Formula & Symmetry & System & Theory & Remark & Result \\
\hline
amorphous Si54La22Y12Sc12 oxynitride with 11% N & - & - & ML-r²SCAN & a learned potential made the glass & formation energy per atom -3.10 eV/atom \\
a-Hf0.61Lu0.39O1.805 & - & - & ML-r2SCAN+rVV10 & a learned potential made the glass & density (d) 9.41 g/cc \\
amorphous Ho0.8Ta0.2O1.7 on 4H-SiC & - & - & ML-r2SCAN with hybrid band edges & a learned potential made the glass; this method failed a lab check; 4f levels left out & conduction band offset Ec(Ho0.8Ta0.2O1.7) − Ec(4H-SiC) 0.20 eV \\
tetragonal magnesium hydride (110) covered by cubic sodium chloride (100) & - & - & ML-r2SCAN+rVV10 & this method failed a lab check & separation work 0.29 J/m2 \\
Ca2BaRuO5 & Cmc21 & - & ML-r²SCAN & - & hole effective mass mh* 6.5 m_0 \\
ErOCl & R-3m & temperature: 300 & ML-r2SCAN+rVV10 & - & direction-averaged phonon thermal conductivity of the isotopically pure crystal at room temperature from the Boltzmann transport equation with r2SCAN 13.4 W/m·K \\
1L tungsten diselenide/PtTe & - & - & ML-r2SCAN+rVV10 & - & unrelaxed work of separation W_sep 0.33 J/m2 \\
largely disordered PdTi on amorphous Al2O3 with 4.5 O/nm² between them & - & - & ML-r²SCAN & a learned potential made the glass; this method failed a lab check & EWF 4.14 eV \\
SrBa2Fe(PO4)3 & Imma & - & ML-r2SCAN+U & without LO-TO splitting & maximum zone-center phonon frequency (no LO-TO splitting) 1157 1/cm \\
K6SrCaO8 & Pbcm & - & ML-r2SCAN+U & - & effective mass of electrons 1.11 m_0 \\
NiGe2F6 & Pa-3 & - & ML-r²SCAN & without LO-TO splitting & maximum zone-center phonon frequency (no LO-TO splitting) 589 1/cm \\
AlIn2GaSb4 & P-43m & - & ML-r2SCAN+rVV10 & - & direction-averaged coefficient of linear thermal expansion (CLTE) at room temperature 5.5 ppm/°C \\
1L zirconium nitride chloride/graphite & - & - & ML-r2SCAN+rVV10 & - & unrelaxed work of separation W_sep 0.29 J/m2 \\
RbZnAsO4 & I-4 & - & ML-r2SCAN+rVV10 & - & shear modulus G 15.2 GPa \\
MnV2O4 & Imma & - & ML-r2SCAN+U & - & shear modulus G 59 GPa \\
HfRh3/CdZnTe2(001) Schottky contact & - & - & ML-r²SCAN & - & specific interface energy γi 0.66 J/m2 \\